Q: What does ML-r²SCAN give for Mg8B5N10Br (space group Imma)?
A: The vibrational free energy (50 K) is 96.0 meV/atom.

Task: estimate the ML-r²SCAN result for ScMgCu4Al2 (space group P4/mmm).
Answer: interband ε2 (2 eV) 19.6